Within ML-DFT-r2SCAN, a-YCu (atomic ratio Y:Cu = 66:34) (remark: a learned potential made the glass) is found to have a formation energy of -0.05 eV per atom.
melt-quenched amorphous AgMgTeSe (atomic ratio Ag:Mg:Te:Se = 22:20:8:50) was studied in ML-r²SCAN+rVV10 (remark: a learned potential made the glass), where its formation energy equals -0.45 eV per atom.
melt-quenched amorphous Zr31.3Ti2O66.7 was studied in ML-r²SCAN+rVV10 (remark: a learned potential made the glass), where its formation energy equals -3.65 eV per atom.
Within ML-r²SCAN+rVV10, melt-quenched amorphous Ti18.3Si15O66.7 (remark: a learned potential made the glass) is found to have a formation energy of -3.12 eV per atom.
Within ML-r²SCAN+rVV10, melt-quenched amorphous Ga25.6Bi12In2.4O60 (remark: a learned potential made the glass) is found to have a formation energy of -1.78 eV per atom.
amorphous Si80Ba11Al4B5 oxynitride with 41% N was studied in ML-r²SCAN+rVV10 (remark: a learned potential made the glass), where its formation energy equals -2.16 eV per atom.
a-FeCoHfB (atomic ratio Fe:Co:Hf:B = 43:36:12:9) was studied in ML-DFT-r2SCAN (remark: a learned potential made the glass), where its formation energy equals -0.01 eV per atom.
melt-quenched amorphous In–Zr–O–N (32.3 at.% In, 11.4 at.% Zr, 26.5 at.% O and 29.8 at.% N) was studied in ML-r²SCAN+rVV10 (remark: a learned potential made the glass), where its formation energy equals -1.40 eV per atom.
Within ML-r²SCAN+rVV10, amorphous Lu71La29 oxide (remark: a learned potential made the glass) is found to have a formation energy of -3.70 eV per atom.
melt-quenched amorphous Al–Ta–O–N (20.7 at.% Al, 15.6 at.% Ta, 51 at.% O and 12.7 at.% N) was studied in ML-r²SCAN+rVV10 (remark: a learned potential made the glass), where its formation energy equals -2.72 eV per atom.
Within ML-DFT-r2SCAN, amorphous Ni72Si16B12 (remark: a learned potential made the glass) is found to have a formation energy of -0.25 eV per atom.
a-FeYB (atomic ratio Fe:Y:B = 63:21:16) was studied in ML-DFT-r2SCAN (remark: a learned potential made the glass), where its formation energy equals 0.06 eV per atom.